Task: estimate the ML-HSE result for Cs₂SrSiO₄ [P2₁/m, no. 11].
Answer: predicted energy gap 5.24 eV

Task: estimate the ML-r²SCAN result for TaC on GaN(0001).
Answer: interface energy per unit area -0.16 J m⁻²